Surrogate-model predictions for possibly hypothetical materials (not first-principles results)

ML-GGA-PBEsol run on palladium magnesium silicide (Pd4MgSi) (Pnma), (114) slab finished: E_surf = 1.54 J/m²
ML-r²SCAN+D3 run on amorphous GaMnSe (atomic ratio Ga:Mn:Se = 20:9:71) (remark: a learned potential made the glass) finished: formation energy = -0.36 eV per atom
ML-HSE06 with spin–orbit coupling run on GaAs–AlAs0.1875P0.8125 heterointerface, coherently strained to (001)-oriented In0.6875Ga0.3125As (remark: this method failed a lab check) finished: VBM of GaAs relative to AlAs0.1875P0.8125 = 0.70 eV
ML-r²SCAN+rVV10 with HSE06 band edges run on B1 KI(100)/rhombohedral La2GeI2(0001) heterojunction finished: VBM of KI relative to La2GeI2 = -0.83 eV
ML-r²SCAN+rVV10 run on C4H7AsO2S2 (Fdd2) finished: formation energy per atom = -0.30 eV per atom
ML-r²SCAN+D4 run on lithium astatide (I4/mmm) (remark: without LO-TO splitting) finished: ω_max(Γ) = 223 cm⁻¹
ML-r²SCAN run on GaO(OH) (Pbam) finished: average electron effective mass = 0.32 m₀
ML-r²SCAN+U run on Ru(PO4)F (C2/c), (11-2) slab finished: E_surf = 0.90 J/m²